Task: estimate the ML-r2SCAN result for ordered Hf₁.₅Zr₁.₅Zn (Pmmm).
Answer: plasma frequency ω_p 3.15 eV

Q: What does ML-r2SCAN give for TiTaRuRh (I-4m2)?
A: The plasma frequency ω_p is 4.90 eV.

Q: What does ML-r2SCAN give for Mn₅Ti₃P₄ (Pm)?
A: The plasma frequency ω_p is 1.57 eV.

Task: estimate the ML-r2SCAN result for IrSc₇SeS₇ (P6̄2m).
Answer: plasma frequency ω_p 2.70 eV

Task: estimate the ML-r2SCAN result for Sr7Mg2Ga9Sn3 (R-3m).
Answer: plasma frequency ω_p 2.46 eV

Task: estimate the ML-r2SCAN result for Pt₂RuSr (C2/m).
Answer: plasma frequency ω_p 3.44 eV

Task: estimate the ML-r2SCAN result for TaHSe (R3̄m).
Answer: plasma frequency ω_p 2.57 eV

Q: What does ML-r2SCAN, from the Fermi surface give for SiCu5Al7 (P4/mmm)?
A: The ⟨ω_p⟩ is 6.05 eV.